Please note that all values here are machine-learned estimates of the indicated method's results, not actual calculations or measurements. Some random noise has been added.

Modelling the defect in germanium made by adding interstitial Fe to a vacancy decorated with one Se on adjacent substitutional sites (remark: all defects neutral) with ML-HSE06, one finds that the stepwise interstitial binding energy is 3.2 eV.
The table lists the ML-HSE06 binding energy of the added interstitial for a vacancy whose nearest neighbours include three Se in germanium after capturing an interstitial Ni atom (remark: all defects neutral) as about 1.94 eV.
[ML-HSE06] The pair binding energy for the W-on-Si substitution in the first coordination shell of Ba substituting for Si in Si (remark: all defects neutral) is about 2.60 eV.
The defect-pair binding energy (all species neutral, positive for attraction) that ML-HSE06 assigns to the Mn_Si substitutional defect directly beside an interstitial vanadium atom in SiGe, ordered as zinc blende (the real alloy is random) is 2.7 eV.
Modelling interstitial W immediately neighbouring one Mn atom in an interstitial position in Ge with ML-HSE06, one finds that the binding energy (neutral pair relative to its separate neutral parts, positive if bound) is 1.8 eV.
Density functional theory with ML-HSE06 puts the pair dissociation energy (energy needed to split the neutral pair into isolated neutral defects) for Sc at a site normally held by Si immediately neighbouring Au on the Si sublattice in SiGe, ordered as zinc blende (the real alloy is random) at about 0.9 eV.
Using ML-HSE06, we find that the neutral complex binding energy for a defect pair in Si with Ba on the Si sublattice next to a single Ta interstitial is 2.6 eV.
When substitutional Pd on the Si site and a substitutional P atom on neighbouring sites in silicon is treated with ML-HSE06, the pair dissociation energy (energy needed to split the neutral pair into isolated neutral defects) is 2.1 eV.
The ML-HSE06 result for the neutral-pair binding energy of SiGe (F-43m) with the Cr-on-Si substitution sitting right next to a single Fe atom replacing Si is 0.69 eV.
For the trapping energy (energy released when the neutral cluster binds one more neutral interstitial) of W at an interstitial site attached to a vacant site bordered by four Ge in substitutional positions in silicon, ML-HSE06 yields 2.75 eV.
